Machine-learning estimates for possibly hypothetical materials (not calculations)

copper gallium diselenide (I-42d), neutral Se vacancy defect, Se-rich by ML-r²SCAN => energy of formation 2.83 eV
Hf6GaPb (Fm-3m), (331) surface by ML-r²SCAN => E_surf 1.72 J m-2